Values estimated by a neural network for possibly hypothetical materials.

ML-r2SCAN meta-GGA gives orthorhombic InMgNaPbSe4 (Imma, no. 74) a Young's modulus of 76 GPa.

ML-r2SCAN+rVV10 gives monoclinic AsRb3S11Ta2 (Cc, no. 9) a Debye temp. of 179 K.